Estimated by a model fitted to DFT

crystal  theory  remark  W_sep [J/m2]
hexagonal Pt₂Si₃(10-10)/trigonal CaMg₂Sb₂(0001)  estimated r²SCAN+rVV10  this method failed a lab check: work of separation  0.99